Machine-learning estimates, not calculations

* Cmcm BaPdS2(010) on P63mc CdS(10-10): estimated r2SCAN+rVV10 work of separation per unit area 0.66 J m⁻²
* cubic RuAl (111) on orthorhombic Co2Si (101): estimated r2SCAN+rVV10 work of separation per unit area 4.86 J m⁻²
* α-Ti3SiC2 (0001) on γ′-Cu3Al (100): estimated r2SCAN+rVV10 work of separation per unit area 4.14 J m⁻²
* hexagonal Nb3S4 (10-10) on orthorhombic BaTiO3 (010): estimated r2SCAN+rVV10 (remark: this method failed a lab check: work of separation) work of separation per unit area 1.36 J m⁻²
* bcc W (110) on orthorhombic Nb2C (011): estimated r2SCAN+rVV10 work of separation per unit area 3.77 J m⁻²
* C15 LuIr2 (111) on orthorhombic MgB4 (101): estimated r2SCAN+rVV10 (remark: this method failed a lab check: work of separation) work of separation per unit area 3.1 J m⁻²
* rock-salt NdSb (100) on β-Mo2N (001): estimated r2SCAN+rVV10 work of separation per unit area 1.8 J m⁻²
* tetragonal TiAl (101) on hexagonal K3As (0001): estimated r2SCAN+rVV10 (remark: this method failed a lab check: work of separation) work of separation per unit area 0.81 J m⁻²
* cubic V3Ge (100) on body-centered tetragonal In (001): estimated r2SCAN+rVV10 work of separation per unit area 2.37 J m⁻²
* orthorhombic Cu2SnTe3 (121) on β-Mo2N (001): estimated r2SCAN+rVV10 work of separation per unit area 1.96 J m⁻²
* P63/mmc Pm(0001) on Fd-3m YPt2(110): estimated r2SCAN+rVV10 work of separation per unit area 3.16 J m⁻²
* interface between Al (111) and W2C (101): estimated r2SCAN+rVV10 (remark: this method has passed no lab check, and failed one on pairs that react) interface separation energy 3.4 J m⁻²
* interface between K (110) and MgAl2O4 (001): estimated r2SCAN+rVV10 (remark: this method failed a lab check: a work of adhesion's change between two substrates) interface separation energy 0.34 J m⁻²
* orthorhombic YAlO3 (100) on pyrochlore Ca2Nb2O7 (110): estimated r2SCAN+rVV10 work of separation per unit area 1.16 J m⁻²
* R-3 La4Ti3O12(01-12) on Fm-3m Be2C(111): estimated r2SCAN+rVV10 work of separation per unit area 1.31 J m⁻²
* orthorhombic Ru2Si (001) on tetragonal CuInS2 (103): estimated r2SCAN+rVV10 (remark: this method failed a lab check: work of separation) work of separation per unit area 2.41 J m⁻²